Rough figures, taken from calculations and perturbed at random

When In substituting for Ga in the first coordination shell of the V_Ga defect in β-Ga2O3 is calculated with approximate HSE06 (remark: In_Ga–v_Ga(+1) can rearrange into a lower defect; In_Ga–v_Ga can rearrange into a lower defect; the host may rearrange around In_Ga–v_Ga(+1)), the +1/0 transition level relative to the CBM (downward) is 3.03 eV. We ran approximate HSE06 on interstitial H and the O monovacancy on neighbouring sites in rock-salt MgO (remark: the atom fills the vacancy; at or just beyond a band edge in HSE06) and found that its charge transition level (+1/-1) below the conduction band minimum is 0.63 eV. When Ti on Si's site next to interstitial H in β-Si3N4 is calculated with approximate HSE06, the transition level below conduction band (-1/-2) is 1.5 eV. When the nearest-neighbour configuration of the Si_Hf substitutional defect and the Zr vacancy in Hf0.5Zr0.5O2 in hafnia's polar orthorhombic form, with Hf and Zr in alternate (001) planes is calculated with approximate HSE06 (remark: the host may rearrange around Si_Hf–v_Zr(-1); Si_Hf–v_Zr(-4) may not be converged; Si_Hf–v_Zr can rearrange into a lower defect), the transition level below conduction band (-1/-4) is 4 eV. When a Cu_i interstitial in alpha-Al2O3 (R-3c) is calculated with approximate HSE06, the charge transition level (+2/+1) below the conduction band minimum is 5.11 eV. When the Ca_Y-V_O pair in cubic Y2O3 (Ia-3) is calculated with approximate HSE06, the E_C − ε(+1/0) is 1.88 eV. We ran approximate HSE06 on a nearest-neighbor pair of carbon substituting for gallium and aluminum on the gallium site in wurtzite GaN and found that its +2/+1 level below the conduction band minimum is 2.74 eV. When C on Si's site next to interstitial O in 4H-SiC is calculated with approximate HSE06 (remark: C_Si–O_i can rearrange into a lower defect; at or just beyond a band edge in HSE06), the ε(0/-2) measured down from the conduction band edge is 0.03 eV.